Machine-learning estimates, not calculations

Formula; Functional; Remark; Work of separation [J m-2]
Hf-terminated SrHfO₃(010) with a Pb(001) overlayer; ML-r²SCAN+rVV10; this method failed a lab check: a work of adhesion's change between two substrates; 0.63
Pmmn Cu3Al(100) on Fm-3m Ir(110); ML-r²SCAN+rVV10; -; 4.53
I-43d Y2C3(100) on Fm-3m KF(100); ML-r²SCAN+rVV10; this method failed a lab check: work of separation; 0.62
BaTe₃(001) [P4̄2₁m] on a BeTe(100) [F4̄3m] substrate; ML-r²SCAN+rVV10; -; 1.11